Machine-learning estimates, not calculations

Q: What does ML-estimated r2SCAN+rVV10 give for I41/amd YSi2(001) on Ibam Ti6Ge5(010)?
A: The work of separation is 2.68 J/m².

Task: estimate the ML-estimated r2SCAN+rVV10 result for I41/amd Mo2N(001) on Pm-3m CsCl(110) (remark: this method failed a lab check: work of separation).
Answer: work of separation 0.55 J/m²

Task: estimate the ML-estimated r2SCAN+rVV10 result for LuIr$_2$ (100) deposited on SrNb$_4$O$_6$ (001).
Answer: work of separation 1.96 J/m²

Task: estimate the ML-estimated r2SCAN+rVV10 result for c-BN (111)B deposited on ZnTiO$_3$ (0001).
Answer: work of separation 3.02 J/m²

Q: What does ML-estimated r2SCAN+rVV10 give for Sr$_2$Nb$_5$O$_9$ (001) deposited on ZrN (100)?
A: The work of separation is 1.34 J/m².

Task: estimate the ML-estimated r2SCAN+rVV10 result for V$_3$Si (100) deposited on NaH (100) (remark: this method failed a lab check: work of separation).
Answer: work of separation 1.24 J/m²

Task: estimate the ML-estimated r2SCAN+rVV10 result for the rhombohedral perovskite-type LaAlO$_3$ (10$\bar{1}$4)/Cu (111) interface (remark: this method failed a lab check: a work of adhesion's change between two substrates).
Answer: work of separation 1.06 J/m²

Q: What does ML-estimated r2SCAN+rVV10 give for Na (110) deposited on Er$_2$O$_2$Se (0001) (remark: this method failed a lab check: work of separation)?
A: The work of separation is 0.76 J/m².

Q: What does ML-estimated r2SCAN+rVV10 give for SiTe$_2$ (0001) deposited on WSi$_2$ (110)?
A: The work of separation is 1.52 J/m².

Task: estimate the ML-estimated r2SCAN+rVV10 result for Mo$_2$N (101) deposited on Ti (0001).
Answer: work of separation 5.06 J/m²

Task: estimate the ML-estimated r2SCAN+rVV10 result for Zn (0001) deposited on SrMoO$_4$ (001) (remark: this method failed a lab check: work of separation).
Answer: work of separation 0.45 J/m²

Task: estimate the ML-estimated r2SCAN+rVV10 result for Nb(110) on WB(110) (α-MoB structure) (remark: this method has passed no lab check, and failed one on pairs that react).
Answer: work of separation 4.85 J/m²

Q: What does ML-estimated r2SCAN+rVV10 give for Sr(001) on GeO2(0001) (quartz structure) (remark: this method failed a lab check: a work of adhesion's change between two substrates)?
A: The work of separation is 2.34 J/m².

Task: estimate the ML-estimated r2SCAN+rVV10 result for SrTe (100) deposited on PbSe (110).
Answer: work of separation 0.45 J/m²

Task: estimate the ML-estimated r2SCAN+rVV10 result for Ti (0001) deposited on NbAs (101).
Answer: work of separation 4.06 J/m²

Task: estimate the ML-estimated r2SCAN+rVV10 result for SrN$_2$O$_6$ (110) deposited on GaAs (110).
Answer: work of separation 0.36 J/m²

Q: What does ML-estimated r2SCAN+rVV10 give for R-3c Zr3O(0001) on P63/mmc ScAl3C3(0001) (remark: this method failed a lab check: work of separation)?
A: The work of separation is 2 J/m².

Task: estimate the ML-estimated r2SCAN+rVV10 result for TiSi (001) deposited on Ni$_3$Si (100).
Answer: work of separation 4.36 J/m²

Task: estimate the ML-estimated r2SCAN+rVV10 result for MoP (10$\bar{1}$0) deposited on RbDyS$_2$ (10$\bar{1}$1) (remark: this method failed a lab check: work of separation).
Answer: work of separation 0.66 J/m²

Q: What does ML-estimated r2SCAN+rVV10 give for YbHg (100) deposited on NdTe (100)?
A: The work of separation is 1.32 J/m².

Q: What does ML-estimated r2SCAN+rVV10 give for HfTe$_2$ (0001) deposited on Ti$_3$Se$_4$ (10$\bar{1}$0)?
A: The work of separation is 0.8 J/m².

Task: estimate the ML-estimated r2SCAN+rVV10 result for Nb$_2$B$_3$ (111) deposited on Nb (111).
Answer: work of separation 4.19 J/m²

Task: estimate the ML-estimated r2SCAN+rVV10 result for Li$_2$S (110) deposited on BaSiF$_6$ (11$\bar{2}$0).
Answer: work of separation 0.38 J/m²

Q: What does ML-estimated r2SCAN+rVV10 give for Pnma IrSi(011) on P212121 BaSiO3(001) (remark: this method failed a lab check: work of separation)?
A: The work of separation is 1.45 J/m².

Q: What does ML-estimated r2SCAN+rVV10 give for TiIr$_3$ (110) deposited on Nb$_2$B$_3$ (010)?
A: The work of separation is 5.05 J/m².

Task: estimate the ML-estimated r2SCAN+rVV10 result for Fm-3m Pt(100) on Pa-3 FeS2(100) (remark: this method failed a lab check: work of separation).
Answer: work of separation 2.81 J/m²

Q: What does ML-estimated r2SCAN+rVV10 give for P63/mmc La(0001) on I41md NbAs(101)?
A: The work of separation is 2.98 J/m².

Task: estimate the ML-estimated r2SCAN+rVV10 result for Pm-3n Mo3Ge(110) on R-3c Ga2O3(01-12) (remark: this method failed a lab check: work of separation).
Answer: work of separation 2.6 J/m²

Task: estimate the ML-estimated r2SCAN+rVV10 result for Fm-3m Pt(111) on F-43m GaSb(111)A (remark: this method failed a lab check: work of separation).
Answer: work of separation 2.6 J/m²

Q: What does ML-estimated r2SCAN+rVV10 give for Ag (111) deposited on BaMoO$_3$ (111)?
A: The work of separation is 2.1 J/m².

Task: estimate the ML-estimated r2SCAN+rVV10 result for Cr (111) deposited on TaVO$_5$ (101) (remark: this method failed a lab check: work of separation).
Answer: work of separation 1.97 J/m²

Task: estimate the ML-estimated r2SCAN+rVV10 result for P6322 Ni3N(10-11) on P63/mmc WSe2(0001) (remark: this method failed a lab check: work of separation).
Answer: work of separation 1.4 J/m²